Output of a DFT surrogate for materials that may not exist

crystal	space group	functional	E_form [eV/atom]
LaAg₅Ga₂Sn	P4/mmm, #123	ML-r²SCAN	-0.23
LaNOF₆	Pa-3, #205	ML-r2SCAN+rVV10	-2.39
LiBaAs	P4/nmm	ML-r²SCAN	-1.18
FrCsCdH₄	P-3m1, #164	ML-r²SCAN	-0.21
PbHfSi₂O₇	P2₁, #4	ML-r²SCAN	-2.94
DyCdAl	P-62m	ML-r²SCAN	-0.47
Sr2CoMoO6	C2/m	ML-r²SCAN	-2.50
Rb₂PbI₄	Cmmm, #65	ML-r2SCAN+rVV10	-1.28
Y₃In	P6₃/mmc, #194	ML-r²SCAN	-0.36
Ta₁₅Mn₆Ge₃N₁₆	Cccm, #66	ML-r²SCAN	-0.97
YTa₁₁N₁₂	F-43m, #216	ML-r²SCAN	-1.17
Cu₄OI₂	Cm, #8	ML-r2SCAN+rVV10	-0.25